Estimates for ideal, clean interfaces

film of KLaO2(0001) on PbTi3O7(001) / ML-estimated r2SCAN+rVV10 / interfacial work of separation 0.6 J m-2
film of FeAl3Si2(001) on strontium titanate (100) / ML-estimated r2SCAN+rVV10 (remark: this method failed a lab check: work of separation) / interfacial work of separation 1.75 J m-2
film of PdCoO2(0001) on aluminum diboride (0001) / ML-estimated r2SCAN+rVV10 / interfacial work of separation 5.91 J m-2
film of PtCoO2(01-12) on cobalt aluminide (110) / ML-estimated r2SCAN+rVV10 / interfacial work of separation 2.97 J m-2
P4/nbm BaAl2Te4(100) on Fddd BaAu2P4(001) / ML-estimated r2SCAN+rVV10 / interfacial work of separation 0.61 J m-2
P4/mmm CoPt(001) on Pnnm OsAs2(101) / ML-estimated r2SCAN+rVV10 (remark: this method failed a lab check: work of separation) / interfacial work of separation 3.24 J m-2
film of silver(110) on NbIr(101) / ML-estimated r2SCAN+rVV10 / interfacial work of separation 2.44 J m-2
film of iron(110) on digallium pentatelluride (100) / ML-estimated r2SCAN+rVV10 (remark: this method failed a lab check: work of separation) / interfacial work of separation 1.75 J m-2
film of diniobium carbide (100) on Mo3Te4(10-11) / ML-estimated r2SCAN+rVV10 / interfacial work of separation 2.32 J m-2
film of LiPb(10-11) on lithium zinc nitride (100) / ML-estimated r2SCAN+rVV10 (remark: this method failed a lab check: work of separation) / interfacial work of separation 1.5 J m-2
I4/mmm Mn2Au(001) on P4/nmm NdSF(001) / ML-estimated r2SCAN+rVV10 (remark: this method failed a lab check: work of separation) / interfacial work of separation 1.58 J m-2
film of hafnium(10-11) on Hf3Te2(001) / ML-estimated r2SCAN+rVV10 / interfacial work of separation 1.65 J m-2
film of nickel fluoride (100) on calcium dialuminate (100) / ML-estimated r2SCAN+rVV10 / interfacial work of separation 0.82 J m-2
P-3m1 PdTe2(0001) on P-3m1 BaMg2Sb2(0001) / ML-estimated r2SCAN+rVV10 (remark: this method failed a lab check: work of separation) / interfacial work of separation 0.65 J m-2
I4/mmm In(110) on P21/c Pt5Se4(001) / ML-estimated r2SCAN+rVV10 / interfacial work of separation 1.4 J m-2
film of ScPt3(111) on SrMg2Sb2(0001) / ML-estimated r2SCAN+rVV10 (remark: this method failed a lab check: work of separation) / interfacial work of separation 1.84 J m-2
film of PdCoO2(01-15) on bismuth oxide (010) / ML-estimated r2SCAN+rVV10 (remark: this method failed a lab check: work of separation) / interfacial work of separation 1.16 J m-2
film of monoclinic molybdenum dioxide (100) on NbIr3(111) / ML-estimated r2SCAN+rVV10 / interfacial work of separation 2.7 J m-2
film of pentamolybdenum trisilicide (100) on β-Co(100) / ML-estimated r2SCAN+rVV10 / interfacial work of separation 4.85 J m-2
film of nickel subsulfide (10-11) on molybdenum phosphide (10-11) / ML-estimated r2SCAN+rVV10 / interfacial work of separation 2.29 J m-2
film of rhenium(0001) on RbNdO2(0001) / ML-estimated r2SCAN+rVV10 (remark: this method failed a lab check: work of separation) / interfacial work of separation 0.53 J m-2
Im-3m Ta(100) on Immm Na2PtO2(001) / ML-estimated r2SCAN+rVV10 (remark: this method failed a lab check: work of separation) / interfacial work of separation 1.52 J m-2
film of FeNi3(100) on dinickel silicide (001) / ML-estimated r2SCAN+rVV10 / interfacial work of separation 4.75 J m-2
film of monoclinic molybdenum ditelluride (001) on magnesium diboride (10-10) / ML-estimated r2SCAN+rVV10 / interfacial work of separation 1.26 J m-2